Calculated results with some random noise added

| Crystal | Space group | System | Method | Remark | Result |
|---|---|---|---|---|---|
| germanium | Fd-3m | diffusion of Ge-site Sb via Ge vacancies, diamond-cubic, q=-2, unpaired electrons: 1 | approximate r²SCAN | At the lowest form or the saddle a carrier is only weakly bound, and spreads over much of the supercell; The program warned of excitonic_instability at the lowest form or on the highest hop, so an electronic state may not be the lowest | 3D migration barrier 0.51 eV |
| gold | Fm-3m | diffusion of Au-site Zr via Au vacancies, fcc | approximate r²SCAN | - | 3D migration barrier 0.81 eV |
| silica | P3$_{2}$21 | Zr interstitial migration, α-quartz, q=+2, unpaired electrons: 2 | approximate r²SCAN | - | migration barrier E$_{m}$ in the [0 0 1] direction 0.8 eV |
| gallium phosphide | F-43m | Cr interstitial migration, zinc-blende, q=+1, unpaired electrons: 5 | approximate HSE | - | 3D migration barrier 0.96 eV |
| zinc selenide | F-43m | Ga interstitial migration, zinc-blende, q=+1 | approximate r²SCAN | - | 3D migration barrier 0.74 eV |
| Al2O3 | R-3c | As migration by the interstitial mechanism, corundum, charge -1 | approximate HSE | - | 3D migration barrier 0.84 eV |
| cobalt | P6$_{3}$/mmc | diffusion of Co-site Ag via Co vacancies, hcp | approximate r²SCAN | - | migration energy for two-dimensional diffusion in the (0 0 1) plane 0.8 eV |
| CaF2 | Fm-3m | Cl migration by the vacancy mechanism, fluorite-type, on F's site, paired with a vacancy of F, charge +1 | approximate HSE | - | 3D migration barrier 0.87 eV |